| compound | space group | system | theory | remark | result |
|---|---|---|---|---|---|
| F-43m CdS(110) on Fd-3m Ca2Ta2O7(100) | - | - | ML-r2SCAN+rVV10 with HSE06 band edges | - | VBO (CdS − Ca2Ta2O7) -0.06 eV |
| Te-In glass (7 at.% In, balance Te) | - | - | ML-r2SCAN meta-GGA | a learned potential made the glass | total dielectric constant (electronic + ionic) 39.2 |
| monoclinic Ba3IrZn | P21/m | - | ML-r2SCAN+rVV10 | - | estimated band gap 0.00 eV |
| tetragonal LaMgCuGa2 | I-4m2 | - | ML-r2SCAN meta-GGA | - | plasma energy 4.76 eV |
| tetragonal Cs3Ba2NpSe6 | P4/nnc | - | ML-r2SCAN meta-GGA | without LO-TO splitting | highest optical phonon frequency at Γ 183 cm^-1 |
| Au(110)/1L-WSSe (Se side down) contact | - | - | ML-r2SCAN+rVV10 with HSE06 band edges | this method failed a lab check | Φ_Bn 0.90 eV |
| tetragonal MgHg2CdS4 | I-42m | - | ML-r2SCAN meta-GGA | without LO-TO splitting | highest optical phonon frequency at Γ 338 cm^-1 |
| hexagonal MoAsGe | P-62m | - | ML-r2SCAN meta-GGA | - | formation enthalpy -0.16 eV/atom |
| a-Al2O3 with a V3Pt overlayer, interfacial oxygen 2 nm⁻² | - | - | ML-r2SCAN meta-GGA | a learned potential made the glass | work of separation W_sep without relaxation 2.59 J/m² |
| monoclinic Ca4N2S | C2 | - | ML-r2SCAN+rVV10 | - | estimated band gap 1.73 eV |
| AlAs0.125Sb0.875/InAs0.75Sb0.25 on GaSb(001) | - | - | ML-HSE06 + SOC | this method failed a lab check | VBO (AlAs0.125Sb0.875 − InAs0.75Sb0.25) -0.15 eV |
| orthorhombic PdBe | Pnma | - | ML-r2SCAN meta-GGA | - | resistivity ρ at 300 K 7.7 μΩ cm |
| InAl3Te4 | P63mc | - | ML-r2SCAN and r2SCAN+rVV10 | - | static dielectric constant κ 9.0 |
| LaAl0.25Sc0.75O3/KTaO3 on LaInO3(001) | - | - | an ML model of a dielectric-dependent hybrid + SOC | this method failed a lab check | VBO (LaAl0.25Sc0.75O3 − KTaO3) -0.10 eV |
| a-HfSiO4 with a crystalline AuNb overlayer, interfacial oxygen 2 nm⁻² | - | - | ML-r2SCAN meta-GGA | a learned potential made the glass | work of separation W_sep without relaxation 1.81 J/m² |
| monoclinic Sr6InGe2 | C2/m | - | ML-HSE06 hybrid DFT | - | estimated band gap 0.00 eV |
| rhombohedral W4AlSi3 | R3 | - | ML-r2SCAN, quasi-harmonic to first order | - | r2SCAN-calculated average linear thermal expansivity at room temperature 6.0 ×10⁻⁶ K⁻¹ |
| As(0001)/1L-Sb2Te3 contact | - | - | ML-r2SCAN+rVV10 with HSE06 band edges | this method failed a lab check | Φ_Bn -0.11 eV |
| AuSn2P3 | Cc | - | ML-r2SCAN meta-GGA | - | average linear thermal expansion coefficient at room temperature 6.5 ×10⁻⁶ K⁻¹ |
| trigonal CaIn4Ag6Au5 | P-3m1 | - | ML-r2SCAN meta-GGA | - | formation enthalpy -0.22 eV/atom |
| a-SiO2/a-HfO2 interface with V–Ba oxide interlayer (cation ratio 75:25) | - | - | ML-r2SCAN meta-GGA | a learned potential made the glass; this method failed a lab check; the HfO2 is largely crystalline | threshold-voltage change (ΔV_TH) -0.594 V |
| hexagonal BaYSi4N7 | P63mc | - | ML-HSE06 hybrid DFT | - | optical dielectric constant 4.67 |
| orthorhombic Sn2Ni7AuP3 | Cccm | - | ML-r2SCAN meta-GGA | - | plasma energy 3.35 eV |
| monoclinic K2WO2(P2O7) | C2/c | T = 300 K | ML-r2SCAN meta-GGA | - | isotopically pure lattice thermal conductivity 0.92 W m⁻¹ K⁻¹ |